Values estimated by a neural network for possibly hypothetical materials (not first-principles results):

| formula | symmetry | functional | hole effective mass along the c axis [m_e] |
|---|---|---|---|
| Cs4NaKAs2 | No. 187 | ML-r²SCAN+rVV10 | 4.3 |
| ScSb3Pb12Au4S20 | P-1 | ML-r2SCAN | 0.69 |